The numbers that follow are not calculations or measurements: all are machine-learned estimates of what the specified method would give. Some random noise has been added.

System: a vacancy of N next to Re on B's site in BN (F-43m); functional: ML-predicted HSE; binding energy (positive if they attract) (between neutral defects): 4.0 eV.
Note that the ML-predicted HSE association energy for neutral defects (positive means attraction) for the cadmium-scandium pair (Cd_B–Sc_i) in BN (F-43m, No. 216) is 5.60 eV.
If you need the interfacial work of separation for the Cr(110)/TiN(110) interface with Si at an areal density of 2.6 nm^-2 (remark: not checked against measurements), ML-predicted r²SCAN gives about 3.43 J m-2.
Within ML-predicted HSE, the pairing energy for neutral pair from neutral constituents (positive if bound) for interstitial Al next to interstitial Mo in ceria (CeO2) (Fm-3m) comes to 0.0 eV.
Going by ML-predicted r2SCAN+rVV10, the interfacial work of separation (both surfaces relaxed, impurity retained by the one that binds it more strongly) for the Ru(0001)/LaAlO3(10-10) interface with 7.9 atoms of S per square nanometre (remark: this method failed a lab check: a work of adhesion's change between two substrates) should be 0.6 J m-2.
